ML-r2SCAN on a learned potential's paths gives N_{i} migration in cubic Al4As3N (P-43m, No. 215) (path: the easiest) an activation barrier for hopping of 1.84 eV.
ML-r2SCAN+rVV10 on a learned potential's paths predicts that Sb_{i} migration in hexagonal Sb2Ti (P6_3/mmc, No. 194) (path: the easiest) has an activation barrier for hopping of 0.28 eV.
ML-r2SCAN on a learned potential's paths predicts that chromium vacancy hopping in monoclinic Cr2GaNaO8 (C2/m, No. 12) (ion charge: 1, path: the easiest) has an activation barrier for hopping of 2.00 eV.
ML-r2SCAN+U on a learned potential's paths gives O_{i} migration in tetragonal Co2O4V (I4_1/amd, No. 141) (ion charge: -2, path: the easiest) an activation barrier for hopping of 0.44 eV.
ML-r2SCAN on a learned potential's paths predicts that magnesium vacancy hopping in trigonal Ga3Ge2Mg3O14Sb (P321, No. 150) (ion charge: 2, path: the easiest) has an activation barrier for hopping of 1.70 eV.
ML-r2SCAN on a learned potential's paths gives nitrogen vacancy hopping in orthorhombic La2N6Se2Si3Zr (Immm, No. 71) (ion charge: -3, path: the easiest) an activation barrier for hopping of 1.31 eV.
ML-HSE06 on a learned potential's paths gives O migration by the vacancy mechanism in BiYO3 (Pna21) (charge: -2, path: the easiest) an activation barrier for hopping of 0.51 eV.
ML-HSE06 on a learned potential's paths gives Sr migration by the vacancy mechanism in SrIn2P2 (P21/m) (charge: 2, path: the easiest) an activation barrier for hopping of 1.23 eV.
ML-r2SCAN on a learned potential's paths predicts that H migration by the vacancy mechanism in NaBr·H2O (Cmcm) (charge: 1, path: the easiest) has an activation barrier for hopping of 0.26 eV.
ML-r2SCAN on a learned potential's paths gives niobium vacancy hopping in trigonal Cd3Nb6O11 (P-3m1, No. 164) (ion charge: 2, path: the easiest) an activation barrier for hopping of 2.35 eV.
ML-r2SCAN on a learned potential's paths gives ruthenium vacancy hopping in cubic Ru3V (Fm-3m, No. 225) (path: the easiest) an activation barrier for hopping of 1.51 eV.
ML-r2SCAN on a learned potential's paths gives strontium vacancy hopping in cubic InNbO6Sr2 (Fm-3m, No. 225) (ion charge: 2, path: the easiest) an activation barrier for hopping of 2.99 eV.